Surrogate-model predictions

At the ML-predicted HSE06 level, Sn(i) [+4] in rhombohedral LiTaO3 shows a diffusion barrier of 3.13 eV.
At the ML-predicted HSE06 level, interstitial Au diffusion in HfSiO4 (space group I41/amd) (zircon-type, charge +3) shows an activation energy for migration of 1 eV.
At the surrogate HSE06 level, Sr_int(+2) in GaSb (zinc-blende) shows a migration barrier of 1.42 eV.
At the estimated r2SCAN level, interstitial Ta diffusion in WSe2 (space group P63/mmc) (bulk 2H, charge -1) shows a migration barrier of 1.63 eV.